Surrogate-model predictions

Within ML-estimated r2SCAN+rVV10, rhombohedral NaInSe2(10-11) covered by cubic CoGa(111) (remark: this method failed a lab check: work of separation) is found to have an interfacial work of separation of 1.42 J/m^2. Within ML-estimated r2SCAN+rVV10, hexagonal Nb3Te4(10-10) covered by tetragonal InBi(102) is found to have an interfacial work of separation of 0.94 J/m^2. Within ML-estimated r2SCAN+rVV10, cubic PtAl(110) covered by cubic Fe(110) is found to have an interfacial work of separation of 3.52 J/m^2. Within ML-estimated r2SCAN+rVV10, tetragonal BiOI(001) covered by delafossite PtCoO2(0001) (remark: this method failed a lab check: work of separation) is found to have an interfacial work of separation of 1.3 J/m^2. orthorhombic Ca2Ga2O5(010) covered by orthorhombic Si2N2O(100) was studied in ML-estimated r2SCAN+rVV10, where its interfacial work of separation equals 3.65 J/m^2. monoclinic ScNbO4(110) covered by tetragonal ZrS(001) was studied in ML-estimated r2SCAN+rVV10 (remark: this method failed a lab check: work of separation), where its interfacial work of separation equals 0.66 J/m^2. Within ML-estimated r2SCAN+rVV10, P63/mmc AuSn(10-11) on I4/mmm NbGa3(101) is found to have an interfacial work of separation of 2.06 J/m^2. Ca(111)/zabuyelite-structured Li2CO3(001) was studied in ML-estimated r2SCAN+rVV10 (remark: this method failed a lab check: a work of adhesion's change between two substrates), where its interfacial work of separation equals 0.49 J/m^2. cubic InP(110) covered by TaN(11-20) [P-6m2] was studied in ML-estimated r2SCAN+rVV10 (remark: this method failed a lab check: work of separation), where its interfacial work of separation equals 1.76 J/m^2. trigonal CaCd2As2(0001) covered by hexagonal Hf5Si3(10-11) was studied in ML-estimated r2SCAN+rVV10 (remark: this method failed a lab check: work of separation), where its interfacial work of separation equals 1.97 J/m^2. cubic BaMoO3(110) covered by tetragonal WSi2(101) was studied in ML-estimated r2SCAN+rVV10, where its interfacial work of separation equals 1.84 J/m^2. Within ML-estimated r2SCAN+rVV10, tetragonal La2Pd2O5(100) covered by hexagonal MoSe2(0001) is found to have an interfacial work of separation of 0.46 J/m^2. Within ML-estimated r2SCAN+rVV10, rhombohedral CdCN2(11-20) covered by chalcopyrite CaGeN2(001) is found to have an interfacial work of separation of 1.47 J/m^2. Im-3m Na(110) on P63/mmc Zr2InN(0001) was studied in ML-estimated r2SCAN+rVV10, where its interfacial work of separation equals 1.24 J/m^2. tetragonal Ti5Si4(001) covered by tetragonal TiSb2(110) was studied in ML-estimated r2SCAN+rVV10, where its interfacial work of separation equals 2.52 J/m^2. Within ML-estimated r2SCAN+rVV10, C15 NdPt2(100) covered by fcc Pt(100) is found to have an interfacial work of separation of 4.28 J/m^2. Cd(0001)/TaN-ended TaN(10−11) (tungsten carbide type) was studied in ML-estimated r2SCAN+rVV10 (remark: this method has passed no lab check, and failed one on pairs that react), where its interfacial work of separation equals 1.7 J/m^2. hexagonal WN(0001) covered by cubic CoSi2(110) was studied in ML-estimated r2SCAN+rVV10, where its interfacial work of separation equals 5.26 J/m^2. Within ML-estimated r2SCAN+rVV10, I4/mmm MoSi2(001) on P63/mmc BaAgSb(10-12) (remark: this method failed a lab check: work of separation) is found to have an interfacial work of separation of 1.5 J/m^2. orthorhombic CaB2O4(001) covered by hexagonal VB2(10-11) was studied in ML-estimated r2SCAN+rVV10 (remark: this method failed a lab check: work of separation), where its interfacial work of separation equals 0.66 J/m^2. cubic CsBr(110) covered by cubic Nb3Pt(110) was studied in ML-estimated r2SCAN+rVV10 (remark: this method failed a lab check: work of separation), where its interfacial work of separation equals 0.89 J/m^2. Pt(001)/anti-anatase-structured Mo2N(001) was studied in ML-estimated r2SCAN+rVV10 (remark: this method has passed no lab check, and failed one on pairs that react), where its interfacial work of separation equals 4.2 J/m^2. Within ML-estimated r2SCAN+rVV10, cementite-type Cr3C(001) covered by tetragonal TiAl3(001) is found to have an interfacial work of separation of 4.83 J/m^2. monoclinic As2Te3(001) covered by tetragonal FePd(101) was studied in ML-estimated r2SCAN+rVV10 (remark: this method failed a lab check: work of separation), where its interfacial work of separation equals 1.66 J/m^2.